Surrogate-model predictions

Formula; Functional; Remark; Ideal work of separation [J/m²]
TiAl3-type NbGa3(001)/cubic Ir(110) interface; surrogate r2SCAN+rVV10; -; 4.87
antifluorite Ir2P(111)/cubic TmMg(100) interface; surrogate r2SCAN+rVV10; -; 4
Fm-3m Pb(100) on P63/mcm Nb5N6(10-12); surrogate r2SCAN+rVV10; -; 1.11
cubic ZrC(100)/trigonal La2O3(0001) interface; surrogate r2SCAN+rVV10; this method failed a lab check: work of separation; 1.38
P63/mmc Re(0001) on Fddd TiSi2(111); surrogate r2SCAN+rVV10; -; 3.98
P63/mmc Nb2AlC(0001) on P6/mmm TaB2(10-11); surrogate r2SCAN+rVV10; -; 4.97
cubic BaO(100)/orthorhombic PrScO3(101) interface; surrogate r2SCAN+rVV10; -; 1.9
cubic Rb2O(111)/InSe(0001) [P63/mmc] interface; surrogate r2SCAN+rVV10; -; 0.32
R-3m As(0001) on Fd-3m LaPt2(111); surrogate r2SCAN+rVV10; -; 1.68
cubic HfPdSn(100)/cubic ZnTe(100) interface; surrogate r2SCAN+rVV10; -; 1.8
cubic TiRu(100)/cubic ScNiBi(110) interface; surrogate r2SCAN+rVV10; this method failed a lab check: work of separation; 3.08
monoclinic NbAs2(001)/δ-TaNi3(010) interface; surrogate r2SCAN+rVV10; -; 4.22